Estimates, from a fitted model

compound | ML-estimated shear modulus G [gigapascals]
Cs3P0.96Ge0.04: 5.1
BaGaBO4: 34.5
Cr5SiB2: 157
Zn0.74Fe0.1746Be0.0054Mg0.08Al1.99O4: 104
Ni4GeSb11: 41.4
FeCoPd: 64
V6SiPtC4: 121
TaAl2: 90